Rough figures, taken from calculations and perturbed at random

With approximate HSE06, we obtain for the first-neighbour pair formed by one C atom in an interstitial position and the O_i defect in 4H-SiC a pair binding energy at total charge +1 of 2.98 eV. With approximate HSE06, we obtain for the nearest-neighbour pair of Hf on the Y sublattice and Ca substituting for Y in cubic Y2O3 (space group Ia-3) a binding energy associated with Ca_Y(-1) + Hf_Y(0) → Ca_Y–Hf_Y(-1) of -0.06 eV. With approximate HSE06, we obtain for substitutional Ge on the Si sublattice paired with Hf substituting for Si in β-Si3N4 a binding energy with pair and constituents neutral of -0.33 eV. With approximate HSE06, we obtain for a nearest-neighbor pair of a titanium atom occupying an indium site and carbon at an oxygen site in bixbyite In2O3 a neutral-state association energy of 0.75 eV. Calculations on Y substituting for Hf and the N_O substitutional defect on neighbouring sites in HfO2 (space group Pca21) with approximate HSE06 (remark: N_O–Y_Hf(+4) has rearranged away from the named sites; N_O–Y_Hf(+4) may not be converged; the host may rearrange around N_O(+5); N_O(+5) may not be converged) yield an association energy for N_O(+5) + Y_Hf(-1) → N_O–Y_Hf(+4) of 0.64 eV. Calculations on the Sn-on-Ga substitution with one F atom in an interstitial position as its nearest neighbour in crystalline InGaZnO4, with Ga and Zn ordered in rows with approximate HSE06 (remark: F_i can rearrange into a lower defect) yield a fixed-charge binding energy for Sn_Ga(+1) + F_i(-1) → Sn_Ga–F_i(0) of 0.75 eV. With approximate HSE06, we obtain for the Mg-on-Hf substitution with substitutional Mg on the Hf site as its nearest neighbour in HfZrO4 (space group Pc) (an ordered alloy) (remark: the host may rearrange around Mg_Hf–Mg_Hf(0); the host may rearrange around Mg_Hf(0)) a binding energy (positive if they attract) (between neutral defects) of 1.89 eV. Calculations on a complex of substitutional B on the Si site and In at a site normally held by Si at nearest-neighbour separation in diamond cubic Si with approximate HSE06 yield an energy released by the reaction B_Si(-1) + In_Si(0) + h⁺ → B_Si–In_Si(0) of 0.37 eV. With approximate HSE06, we obtain for a nearest-neighbor pair of Y replacing a Ca atom and substitutional Y on the Ca sublattice in fluorite CaF2 (remark: the host may rearrange around Y_Ca–Y_Ca(-1); the host may rearrange around Y_Ca(-1)) a binding energy (positive if they attract) (Y_Ca(-1) + Y_Ca(0) → Y_Ca–Y_Ca(-1)) of 1 eV. With approximate HSE06, we obtain for one Zr atom in place of a host Si atom next to the S_O substitutional defect in α-quartz SiO2 (space group P3221) (remark: the host may rearrange around S_O–Zr_Si(+2); S_O(+2) may not be converged; the host may rearrange around S_O(+2)) a binding energy (positive if they attract) (S_O(+2) + Zr_Si(0) → S_O–Zr_Si(+2)) of 2.44 eV. With approximate HSE06, we obtain for As on Si's site next to interstitial H in SiGe, ordered as zinc blende (the real alloy is random) (remark: As_Si–H_i can rearrange into a lower defect) a binding energy (positive if they attract) (Fermi level at the valence band's top) of -0.4 eV. Calculations on a vacancy of O next to a vacancy of O in rutile SnO2 with approximate HSE06 yield a binding energy (positive if they attract) (v_O(+1) + v_O(+1) → v_O–v_O(+2)) of 1.81 eV. Calculations on Ag on Zn's site next to Na on Zn's site in zinc-blende ZnS (space group F-43m) with approximate HSE06 yield a binding energy for E_F pinned at the conduction band's bottom of -0.57 eV. With approximate HSE06, we obtain for Ge on Zr's site next to Ge on Zr's site in m-ZrO2 a pair binding energy (Ge_Zr(0) + Ge_Zr(0) → Ge_Zr–Ge_Zr(0)) of 0.66 eV. Calculations on one H atom in an interstitial position with a single O vacancy as its nearest neighbour in rutile TiO2 (space group P42/mnm) with approximate HSE06 (remark: sensitive to the host's soft mode; the atom fills the vacancy) yield a binding energy (positive if they attract) (between neutral defects) of 0.57 eV. Calculations on one H atom in an interstitial position adjacent to an extra H atom between lattice sites in 2H-WS2 (space group P63/mmc) with approximate HSE06 yield a charge-neutral pair binding energy of 2.79 eV.